SrIrF6 (No. 2)
functional: ML-HSE06
predicted Eg^dir: 2.3 eV

Zr5InSb3 (No. 193)
functional: ML-r2SCAN
bulk resistivity times mean free path along the axis where the product is largest: 39 ×10⁻¹⁶ Ω m²